Q: What does ML-r2SCAN give for Er5ZrIn3 [P63/mcm]?
A: The ρλ along the most favorable axis is 20.4 ×10⁻¹⁶ Ω m².

Q: What does ML-r2SCAN+rVV10 give for ZnCuTh2 [P63/mmc, #194]?
A: The ρλ along the most favorable axis is 13.4 ×10⁻¹⁶ Ω m².

Q: What does ML-r2SCAN+rVV10 give for Bi2InCa6 [P-62m, #189]?
A: The ρλ along the most favorable axis is 61.3 ×10⁻¹⁶ Ω m².

Task: estimate the ML-r2SCAN result for Pt3Pd4Sr2As [P-4m2, #115].
Answer: ρλ along the most favorable axis 16.7 ×10⁻¹⁶ Ω m²

Task: estimate the ML-r2SCAN result for Pu2Sc2Al2Si7B2 [P3m1].
Answer: ρλ along the most favorable axis 34.4 ×10⁻¹⁶ Ω m²

Task: estimate the ML-r2SCAN+rVV10 result for CeAmSe6 [P21/c].
Answer: ρλ along the most favorable axis 36.0 ×10⁻¹⁶ Ω m²

Task: estimate the ML-r2SCAN result for Ni4Cu12Ca15Ge20 [P4mm, #99].
Answer: ρλ along the most favorable axis 12.0 ×10⁻¹⁶ Ω m²

Q: What does ML-r2SCAN give for AlPt2La4 [R-3m, #166]?
A: The ρλ along the most favorable axis is 21.3 ×10⁻¹⁶ Ω m².

Q: What does ML-r2SCAN give for GaPd3Co [P21/c, #14]?
A: The ρλ along the most favorable axis is 12.3 ×10⁻¹⁶ Ω m².

Task: estimate the ML-r2SCAN result for Ca2Pd6SiCo [R-3m, #166].
Answer: ρλ along the most favorable axis 22.9 ×10⁻¹⁶ Ω m²

Task: estimate the ML-r2SCAN result for In5Fe4Si [C2/m, #12].
Answer: ρλ along the most favorable axis 17.5 ×10⁻¹⁶ Ω m²

Q: What does ML-r2SCAN give for GaZr2C [R3m, #160]?
A: The ρλ along the most favorable axis is 14.4 ×10⁻¹⁶ Ω m².